| Crystal | Symmetry | System | Theory | Remark | Result |
|---|---|---|---|---|---|
| Nb3Te4/CdZnTe2(001) stack | - | - | ML-DFT-r2SCAN | - | interfacial energy σ 0.6 J m⁻² |
| Rb2In2(Th4O10)(ThO3)2 | P-1, triclinic | - | ML-DFT-HSE06 | - | estimated band gap 4.5 eV |
| RhSn/Ge(100) stack | - | - | ML-r²SCAN with HSE06 band edges | this method failed a lab check | E_c − E_F at the interface 0.6 eV |
| BaO(001)/Zn(0001) interface | - | - | ML-r²SCAN+rVV10 with HSE06 band edges | - | E_c − E_F at the interface 1.2 eV |
| amorphous aluminum silicon tantalum oxide (Si/(Al+Si+Ta) = 0.24, Ta/(Al+Si+Ta) = 0.19) | - | - | ML-DFT-HSE06 | a learned potential made the glass | estimated band gap E_g including band-tail states 5.1 eV |
| amorphous yttrium tantalum silicon oxide (Ta/(Y+Ta+Si) = 0.41, Si/(Y+Ta+Si) = 0.13) | - | - | ML-DFT-r2SCAN | a learned potential made the glass | ΔE_f -3.3 eV atom⁻¹ |
| ZrNiPb | F-43m | at 300 K | ML-r²SCAN+rVV10 | - | lattice thermal conductivity κ_pure of isotopically pure material 16 W/m·K |
| Sr7Zn2In2Sb2As6 | P-1 | - | ML-r²SCAN and r²SCAN+rVV10 | - | static dielectric constant ε_0 17 |
| Y2CuIn3 | P3m1, trigonal | - | ML-DFT-r2SCAN | - | estimated band gap 0.0 eV |
| MgMoF6 | R-3 | (01-12) surface, from the bulk band edges | ML-r²SCAN+U | - | ionization potential (IP) 7.9 eV |
| amorphous Te-Ge-Sb (41 at.% Ge and 16 at.% Sb, balance Te) | - | - | ML-r²SCAN with HSE06's shift | a learned potential made the glass; this method failed a lab check | estimated Tauc gap energy E_T 0.4 eV |
| BaCa2Si3O9 | P-1 | Ag on Ca's site, in the growth that favours it most | ML-r²SCAN with HSE06 band edges | further charges may be stable | midgap formation energy 0.4 eV |
| β-AlIn0.5Ga0.5O3/β-AlIn0.25Ga0.75O3 on β-AlIn0.25Ga0.75O3(001) | - | - | an ML model of a dielectric-dependent hybrid+SOC | this method failed a lab check | VBO (β-AlIn0.5Ga0.5O3 − β-AlIn0.25Ga0.75O3) 0.2 eV |
| SrRu2O4 | P-1, triclinic | - | ML-DFT-r2SCAN | - | static dielectric constant ε_0 16 |
| Gd6ReO12 | R-3, rhombohedral | - | ML-DFT-HSE06 | - | ion-clamped dielectric constant 4.3 |
| amorphous boron hafnium oxide (B0.91Hf0.09O1.545) | - | - | ML-r²SCAN+rVV10 | a learned potential made the glass | mass density 2.6 g/cc |
| FeSnGe2S4 | Cm, monoclinic | - | ML-r²SCAN+rVV10 | - | hole mass 2.6 m₀ |
| AlGaAs (Al fraction 0.625)–AlAs0.125P0.4375Sb0.4375 heterointerface grown on GaP0.75Sb0.25(001) | - | - | ML-HSE06+SOC | this method failed a lab check | VBO (Al0.625Ga0.375As − AlAs0.125P0.4375Sb0.4375) -0.4 eV |
| LiPbBiF8 | I-4 | - | ML-DFT-r2SCAN | - | hole mass 2.9 m₀ |
| MnPtSn | F-43m, cubic | (100) surface plane | ML-DFT-r2SCAN | - | surface energy σ 1.3 J m⁻² |
| MgSiN2 | Pna2_1, orthorhombic | - | ML-r²SCAN+rVV10 | - | direction-averaged phonon thermal conductivity of the isotopically pure crystal at 300 K from the Boltzmann transport equation with r2SCAN 63 W/m·K |
| Sr0.5Ca0.5SnO3/LaAl0.5In0.5O3 on LaScO3(001) | - | - | an ML model of a dielectric-dependent hybrid+SOC | this method failed a lab check | VBO (Sr0.5Ca0.5SnO3 − LaAl0.5In0.5O3) -0.6 eV |
| MgFeV4O12 | C2, monoclinic | neutral Vac_{Fe}, Fe-rich | ML-r²SCAN+U | - | E_form 3.5 eV |
| BaHgSe2 | Pca21 | - | ML-DFT-HSE06 | - | estimated band gap 2.1 eV |
| SrCa3Au4S8F4 | P1, triclinic | - | ML-r²SCAN+rVV10 | - | K_0 47 GPa |
| SrLaFeS4 | P2_1/m, monoclinic | (001) surface plane, from the bulk band edges | ML-r²SCAN+rVV10 | - | ionization potential (IP) 3.8 eV |
| CdY4S7 | Cm, monoclinic | - | ML-DFT-r2SCAN | without LO-TO splitting | top zone-centre optical mode 335 cm⁻¹ |
| PrBiAl2 | R-3m, rhombohedral | (0001) surface plane | ML-DFT-r2SCAN | - | surface energy σ 0.6 J m⁻² |
| Ag2CdSnSeS3 | Cm, monoclinic | vanadium substitutional on tin, in the growth limit that most favours this defect | ML-r²SCAN+rVV10 with HSE06 band edges | further charges may be stable | midgap formation energy 1.1 eV |
| Mg2Nb2VO8 | C2/c | (11-1) surface | ML-DFT-r2SCAN | - | ionization potential (IP) 3.5 eV |
| Cc Cu2GeSe3(010) on P21/m ZrSe3(001) | - | - | ML-r²SCAN+rVV10 with HSE06 band edges | - | VBO (Cu2GeSe3 − ZrSe3) 0.4 eV |
| Zn2NiF6 | C2/m, monoclinic | (131) surface plane, from the bulk band edges | ML-DFT-HSE06 | - | ionization potential (IP) 9.3 eV |